Surrogate-model predictions

P42/mnm MgH2 (100) with a Fm-3m CoSi2 (110) overlayer / surrogate r²SCAN+rVV10 (remark: this method failed a lab check: work of separation) / interface separation energy: 1.68 J m⁻²
Pm-3m FeRh (110) with a C2/m CuAl (001) overlayer / surrogate r²SCAN+rVV10 / interface separation energy: 3.14 J m⁻²
Pnma LaInO3(100) on Pnma LaScO3(001) / surrogate r²SCAN+rVV10 / interface separation energy: 2.69 J m⁻²
R-3m CdCl2 (0001) with a P-3m1 HfSe2 (0001) overlayer / surrogate r²SCAN+rVV10 / interface separation energy: 0.22 J m⁻²
P42/mnm RuO2(101) on Pm-3m TmTl(110) / surrogate r²SCAN+rVV10 / interface separation energy: 3.35 J m⁻²
P6/mmm YSi2 (10-10) with a P63/mcm Hf5Ge3 (0001) overlayer / surrogate r²SCAN+rVV10 / interface separation energy: 2.93 J m⁻²
C2/m Ni3Sn4 (100) with an Im-3m V (110) overlayer / surrogate r²SCAN+rVV10 / interface separation energy: 3.61 J m⁻²
interface between K (110) and LiGaO2 (100) (β-NaFeO2 type) / surrogate r²SCAN+rVV10 (remark: this method failed a lab check: a work of adhesion's change between two substrates) / work of interfacial separation per unit area: 1.14 J m⁻²
I4/mmm WSi2 (101) with a R-3c LaCuO3 (11-20) overlayer / surrogate r²SCAN+rVV10 / interface separation energy: 3.58 J m⁻²
F-43m GaSb (110) with a P42/mnm V8N (110) overlayer / surrogate r²SCAN+rVV10 (remark: this method failed a lab check: work of separation) / interface separation energy: 2.78 J m⁻²
P4/nmm SnO (001) with a Pnma Sb2S3 (100) overlayer / surrogate r²SCAN+rVV10 / interface separation energy: 0.26 J m⁻²
Fm-3m TbAs(100) on F-43m NbFeSb(110) / surrogate r²SCAN+rVV10 (remark: this method failed a lab check: work of separation) / interface separation energy: 1.78 J m⁻²
interface between Mo (110) and ZnTiO3 (0001) (ilmenite type) / surrogate r²SCAN+rVV10 (remark: this method failed a lab check: a work of adhesion's change between two substrates) / work of interfacial separation per unit area: 1.6 J m⁻²
P-6m2 WC(11-20) on Pnma LaCrO3(001) / surrogate r²SCAN+rVV10 (remark: this method failed a lab check: work of separation) / interface separation energy: 2.09 J m⁻²
P63/mmc Re (10-10) with a P63/mmc Zr (0001) overlayer / surrogate r²SCAN+rVV10 / interface separation energy: 5.14 J m⁻²
P63/mmc Hf (0001) with a Pm-3m TiRu (111) overlayer / surrogate r²SCAN+rVV10 / interface separation energy: 4.85 J m⁻²
P63mc GaN(10-10) on Fm-3m HfO2(111) / surrogate r²SCAN+rVV10 / interface separation energy: 1.72 J m⁻²
R-3c LaAlO3 (01-12) with a Pnma Ru4Si3 (001) overlayer / surrogate r²SCAN+rVV10 (remark: this method failed a lab check: work of separation) / interface separation energy: 1.57 J m⁻²
Fm-3m ScN (100) with a Pm-3m HfRu (110) overlayer / surrogate r²SCAN+rVV10 (remark: this method failed a lab check: work of separation) / interface separation energy: 2.17 J m⁻²
Fm-3m PbTe (111) with a Fd-3m YRh2 (111) overlayer / surrogate r²SCAN+rVV10 (remark: this method failed a lab check: work of separation) / interface separation energy: 2.5 J m⁻²
P63/mmc Ho (0001) with a P63/mmc Ta2GaC (0001) overlayer / surrogate r²SCAN+rVV10 / interface separation energy: 3.72 J m⁻²
Im-3m Nb(110) on R-3 ZnSnF6(01-12) / surrogate r²SCAN+rVV10 (remark: this method failed a lab check: work of separation) / interface separation energy: 2.44 J m⁻²
Pnma AlO2H (100) with a Cmce Ga (111) overlayer / surrogate r²SCAN+rVV10 (remark: this method failed a lab check: work of separation) / interface separation energy: 0.42 J m⁻²
P63/mmc Ti2InN(10-10) on Pm-3m LaSn3(100) / surrogate r²SCAN+rVV10 / interface separation energy: 1.46 J m⁻²